Values estimated by a neural network for known or invented materials.

| Crystal | Space group | System | Method | Remark | Result |
|---|---|---|---|---|---|
| Zn0.1875Cd0.125Mg0.6875S0.75Se0.25/In0.0625Al0.4375Ga0.5As0.8125P0.1875, coherently strained to (110)-oriented Ge | - | - | ML-HSE06 + SOC | this method failed a lab check | electron barrier from the first layer into the second 0.19 eV |
| AuHf/a-ZrO2 | - | - | ML-r2SCAN meta-GGA | a learned potential made the glass; this method failed a lab check | effective work function 3.73 eV |
| a-ZrTaSi (atomic ratio Zr:Ta:Si = 14:4:82) | - | - | ML-r2SCAN meta-GGA | a learned potential made the glass | formation energy 0.08 eV/atom |
| intermetallic TiAuZn(0001) slab | P63/mmc | - | ML-RPBE | - | surface energy 1.15 J/m2 |
| intermetallic Y3PtCo8 | R3m | - | ML-r2SCAN meta-GGA | - | bulk modulus 132 GPa |
| C9H16ZnTi2O7 | P-1 | - | ML-HSE06 hybrid DFT | - | estimated band gap 4.30 eV |
| KZnIn2P9 (potassium zinc indium phosphide) | R32 | at T = 300 K | ML-r2SCAN+rVV10 | - | isotopically pure lattice thermal conductivity 1.48 W/(m K) |
| GaAs/AlAs0.75Sb0.25, coherently strained to (110)-oriented GaP | - | - | ML-HSE06 + SOC | this method failed a lab check | electron barrier from the first layer into the second -0.55 eV |
| Ga3Zr on amorphous ZrO2 | - | - | ML-r2SCAN meta-GGA | a learned potential made the glass; this method failed a lab check | effective work function 3.91 eV |
| amorphous Si58Y29Al13 oxynitride with 10% N | - | - | an ML model of a learned potential | - | density 3.31 g/cm³ |
| V4Co5As5 | I-4 | - | ML-r2SCAN meta-GGA | - | electronic permittivity 22.7 |
| Li2SiSe3 | P21/c | Va_{Li} migration, ion charge: 1, path: the easiest | ML-r2SCAN on a learned potential's paths | - | migration barrier 0.32 eV |
| ZnSnSiO5 | Pcca | fluorine atom occupying an oxygen lattice site | ML-HSE06 hybrid DFT | further charges may be stable | transition level above valence band (+1/0) 4.16 eV |
| intermetallic YNi2Be10 | Cmcm | - | ML-r2SCAN meta-GGA | - | plasma frequency 3.53 eV |
| YMn2As2 (yttrium manganese arsenide) | I4/mmm | - | ML-r2SCAN meta-GGA | - | estimated band gap 0.00 eV |
| Al12C5S8 | I-4 | - | ML-r2SCAN+rVV10 | - | mean electron effective mass 0.41 m_e |
| NiCoS4 (nickel cobalt sulfide) | P21/c | - | ML-r2SCAN meta-GGA | - | plasma frequency 2.00 eV |
| a-Si–Mg–O–N (32.8 at.% Si, 2.5 at.% Mg, 58.3 at.% O and 6.5 at.% N) | - | - | ML-r2SCAN meta-GGA | a learned potential made the glass | formation energy -2.68 eV/atom |
| Y2VMoO6 (yttrium vanadium molybdenum oxide) | R3 | - | ML-r2SCAN+U and HSE06 | - | electronic permittivity 4.63 |
| CdWF6 (cadmium tungsten fluoride) | R-3 | - | ML-r2SCAN+U and HSE06 | - | static dielectric constant 5.68 |
| K2Li(NH2)3 | P42/m | - | ML-r2SCAN meta-GGA | - | estimated band gap 2.91 eV |
| Ba4CdSb (barium cadmium antimonide) | R32 | - | ML-vdW-DF3-opt2 | - | estimated band gap 0.00 eV |
| CdZnF4 (cadmium zinc fluoride) | C2/c | - | ML-DFT (PBEsol) | - | bulk modulus 84 GPa |
| a-Sn18.4Zn14.5In6.3O60.8 | - | - | ML-r2SCAN meta-GGA | a learned potential made the glass | static dielectric constant 14.9 |
| MgSe/In0.625Ga0.375As0.375P0.625, coherently strained to (001)-oriented InAs0.875P0.125 | - | - | ML-HSE06 + SOC | this method failed a lab check | hole barrier from the first layer into the second -1.59 eV |
| Cu(100)–ML SnS2 interface | - | - | ML-r2SCAN+rVV10 with HSE06 band edges | this method failed a lab check | electron barrier 0.47 eV |
| MgZn8P2Se6 | Imm2 | - | ML-r2SCAN meta-GGA | - | estimated band gap 1.69 eV |
| BaRuP2O7(11-1) slab | P21/c | - | ML-r2SCAN+rVV10 | - | ionization energy 4.60 eV |
| a-Si:H (88 at.% Si and 12 at.% H, density 2.272 g/cm³) | - | - | ML-r2SCAN+rVV10 | a learned potential made the glass | formation energy 0.26 eV/atom |
| LaZn2NbN4 (lanthanum zinc niobium nitride) | P3121 | - | ML-r2SCAN meta-GGA | - | shear modulus 61 GPa |
| Zn2TiSiN4(010) slab | Pc | - | ML-r2SCAN+rVV10 | - | surface energy 2.00 J/m2 |
| BeBiAs | C2 | - | ML-r2SCAN+rVV10 | - | bulk modulus 52 GPa |